Surrogate-model predictions

ML-predicted r2SCAN+rVV10 predicts that a RuGa2 (001)/LaCuOSe (101) junction has a W_sep of 1.39 J/m².
ML-predicted r2SCAN+rVV10 gives an AlGaN2 (100) [wurtzite (11-20)]/TaON (100) junction a W_sep of 3.5 J/m².
ML-predicted r2SCAN+rVV10 predicts that a CrB (111)/MgAg (100) junction has a W_sep of 2.55 J/m².
ML-predicted r2SCAN+rVV10 predicts that a NbIr (100)/InGaO3 (11-20) junction (remark: this method failed a lab check: work of separation) has a W_sep of 2.87 J/m².
ML-predicted r2SCAN+rVV10 gives a Ti (10-11)/LiCoO2 (10-14) junction (remark: this method failed a lab check: work of separation) a W_sep of 4.42 J/m².
ML-predicted r2SCAN+rVV10 predicts that a TiRe (100)/PrMg2 (111) junction has a W_sep of 3.48 J/m².
ML-predicted r2SCAN+rVV10 gives an InS (010)/Nd2O3 (0001) junction a W_sep of 0.81 J/m².
ML-predicted r2SCAN+rVV10 gives CuPd(110) on MgTiO3(0001) (ilmenite structure) (remark: this method failed a lab check: a work of adhesion's change between two substrates) a W_sep of 0.99 J/m².
ML-predicted r2SCAN+rVV10 gives Pm-3n Cr3Si(110) on Pnma CaSnO3(100) (remark: this method failed a lab check: work of separation) a W_sep of 3.29 J/m².
ML-predicted r2SCAN+rVV10 gives a NbAs (001)/YbIn (111) junction a W_sep of 2.82 J/m².
ML-predicted r2SCAN+rVV10 predicts that a TiRe (100)/Ba2BiSbO6 (01-12) junction (remark: this method failed a lab check: work of separation) has a W_sep of 1.5 J/m².
ML-predicted r2SCAN+rVV10 predicts that a Ta2C (10-10)/Au (111) junction has a W_sep of 4.4 J/m².
ML-predicted r2SCAN+rVV10 predicts that a Nb3Sn (110)/NbB2 (10-11) junction has a W_sep of 4.38 J/m².
ML-predicted r2SCAN+rVV10 gives an Al (111)/CoGe (110) junction a W_sep of 3.37 J/m².
ML-predicted r2SCAN+rVV10 predicts that a PtSn2 (110)/Pt2Ge (10-11) junction has a W_sep of 2.23 J/m².
ML-predicted r2SCAN+rVV10 predicts that Pm-3m YAg(110) on I41/a CaWO4(001) (remark: this method failed a lab check: work of separation) has a W_sep of 1.3 J/m².
ML-predicted r2SCAN+rVV10 gives Fm-3m Ca(100) on Cmcm ZrSi2(010) a W_sep of 2.32 J/m².
ML-predicted r2SCAN+rVV10 predicts that I4/mcm CoSn2(110) on Cmcm BaPd(010) has a W_sep of 1.56 J/m².
ML-predicted r2SCAN+rVV10 gives P6/mmm TiB2(0001) on Pmmn Ag3Sn(100) a W_sep of 3.6 J/m².
ML-predicted r2SCAN+rVV10 predicts that a Hf3Si2 (110)/TiAl3 (001) junction has a W_sep of 3.72 J/m².
ML-predicted r2SCAN+rVV10 predicts that I41md NbP(103) on P2/c InTaO4(110) (remark: this method failed a lab check: work of separation) has a W_sep of 1.28 J/m².
ML-predicted r2SCAN+rVV10 gives P-3m1 Ag2F(10-10) on P6/mmm YSi2(11-20) a W_sep of 1.66 J/m².
ML-predicted r2SCAN+rVV10 predicts that Im-3m Ta(100) on I41/amd TbAsO4(110) (remark: this method failed a lab check: work of separation) has a W_sep of 2.35 J/m².
ML-predicted r2SCAN+rVV10 predicts that a PrPt2 (111)/NiSi2 (111) junction has a W_sep of 3.06 J/m².
ML-predicted r2SCAN+rVV10 predicts that a Ni (111)/PdSb2 (111) junction has a W_sep of 2.59 J/m².
ML-predicted r2SCAN+rVV10 predicts that a Sc2Te3 (001)/BaBiO3 (10-1) junction has a W_sep of 1.25 J/m².
ML-predicted r2SCAN+rVV10 gives an Ag (100)/WP2 (111) junction a W_sep of 1.9 J/m².
ML-predicted r2SCAN+rVV10 predicts that a tetragonal YSi2 (101)/SiC (100) [F-43m] junction (remark: this method failed a lab check: work of separation) has a W_sep of 4.02 J/m².
ML-predicted r2SCAN+rVV10 predicts that a NbIr (110)/HfIr3 (100) junction has a W_sep of 7.83 J/m².
ML-predicted r2SCAN+rVV10 gives a β-W (110)/Ba2HfS4 (110) junction (remark: this method failed a lab check: work of separation) a W_sep of 2.06 J/m².
ML-predicted r2SCAN+rVV10 gives a NiAl (111)/RbBr (100) junction (remark: this method failed a lab check: work of separation) a W_sep of 0.46 J/m².
ML-predicted r2SCAN+rVV10 gives Pa-3 RuTe2(100) on P4/nmm BaHBr(001) a W_sep of 0.46 J/m².